{"compound": "amorphous Ga₈As₁₂Sb₂₁Se₅₉ (at.%)", "method": "an ML model of a learned potential", "mass per unit volume [g/cm^3]": 4.9}
{"compound": "amorphous Si₀.₄₅Ta₀.₃₁Ti₀.₂₄O₁.₁N₀.₇₀₃", "method": "an ML model of a learned potential", "mass per unit volume [g/cm^3]": 4.8}
{"compound": "amorphous La₀.₇₁Si₀.₂₉O₀.₉₄₆N₀.₄₆₆", "method": "an ML model of a learned potential", "mass per unit volume [g/cm^3]": 5.5}
{"compound": "amorphous (MgO)₀.₅₃(GeO₂)₀.₃₈(TiO₂)₀.₀₉", "method": "an ML model of a learned potential", "mass per unit volume [g/cm^3]": 3.5}
{"compound": "amorphous (Al₂O₃)₀.₄₅₉(Y₂O₃)₀.₁₈(SrO)₀.₃₆₁", "method": "an ML model of a learned potential", "mass per unit volume [g/cm^3]": 3.8}
{"compound": "amorphous Sc₀.₅₃Al₀.₃₉Mg₀.₀₈O₁.₀₈N₀.₂₅₃", "method": "an ML model of a learned potential", "mass per unit volume [g/cm^3]": 3.5}
{"compound": "amorphous Si₀.₅₉Y₀.₄₁O₁.₅₃₉N₀.₁₇₁", "method": "an ML model of a learned potential", "mass per unit volume [g/cm^3]": 3.6}
{"compound": "amorphous S41La38Mg21 oxide", "method": "an ML model of a learned potential", "mass per unit volume [g/cm^3]": 4.4}
{"compound": "amorphous (SiO₂)₀.₇₂₆(Al₂O₃)₀.₁₅₉(La₂O₃)₀.₁₁₅", "method": "an ML model of a learned potential", "mass per unit volume [g/cm^3]": 3.1}
{"compound": "amorphous Si₂₉Se₇₁ (at.%)", "method": "an ML model of a learned potential", "mass per unit volume [g/cm^3]": 3.1}
{"compound": "amorphous As₁₉Sb₂₄Se₅₇ (at.%)", "method": "an ML model of a learned potential", "mass per unit volume [g/cm^3]": 4.8}
{"compound": "amorphous Si₀.₈₄Ta₀.₁₁Sc₀.₀₅O₁.₄₂₆N₀.₄₀₂", "method": "an ML model of a learned potential", "mass per unit volume [g/cm^3]": 3.1}
{"compound": "amorphous (SiO₂)₀.₇₆(Ta₂O₅)₀.₁₇(SrO)₀.₀₇", "method": "an ML model of a learned potential", "mass per unit volume [g/cm^3]": 3.8}
{"compound": "amorphous (Al₂O₃)₀.₄₈₁(MgO)₀.₂₉₆(SiO₂)₀.₁₃₃(SrO)₀.₀₈₉", "method": "an ML model of a learned potential", "mass per unit volume [g/cm^3]": 3.0}
{"compound": "amorphous Si₀.₇₂Al₀.₂₈O₁.₂₈₄N₀.₃₈₄", "method": "an ML model of a learned potential", "mass per unit volume [g/cm^3]": 2.6}
{"compound": "amorphous Si18Ge7Se63S12", "method": "an ML model of a learned potential", "mass per unit volume [g/cm^3]": 3.2}
{"compound": "amorphous Si₀.₆Ta₀.₂₅Sc₀.₁₅O₁.₃₆₇N₀.₄₅₆", "method": "an ML model of a learned potential", "mass per unit volume [g/cm^3]": 4.1}
{"compound": "amorphous Se70Sr20La10 oxide", "method": "an ML model of a learned potential", "mass per unit volume [g/cm^3]": 4.0}
{"compound": "amorphous (Al₂O₃)₀.₆₉₇(Ta₂O₅)₀.₁₃₈(SiO₂)₀.₁₆₅", "method": "an ML model of a learned potential", "mass per unit volume [g/cm^3]": 3.9}
{"compound": "amorphous Si17Sb12Ge8Se63", "method": "an ML model of a learned potential", "mass per unit volume [g/cm^3]": 3.9}
{"compound": "amorphous Si68Sc19Al13 oxide", "method": "an ML model of a learned potential", "mass per unit volume [g/cm^3]": 2.5}
{"compound": "amorphous As56Y33Ta11 oxide", "method": "an ML model of a learned potential", "mass per unit volume [g/cm^3]": 4.7}
{"compound": "amorphous (Al₂O₃)₀.₃₅₈(SiO₂)₀.₅₄(Ta₂O₅)₀.₁₀₂", "method": "an ML model of a learned potential", "mass per unit volume [g/cm^3]": 3.3}
{"compound": "amorphous Si₄Sb₁₂Te₃₈Se₄₆ (at.%)", "method": "an ML model of a learned potential", "mass per unit volume [g/cm^3]": 5.0}